barium tetrafluorobromate in No. 82 was studied in ML-r²SCAN, where its absolute value of the hydrostatic piezoelectric modulus dh equals 0.00 pC/N.

Within ML-r²SCAN, Pd7Cu2 in No. 63 is found to have an unscreened Drude plasma energy of 5.18 eV.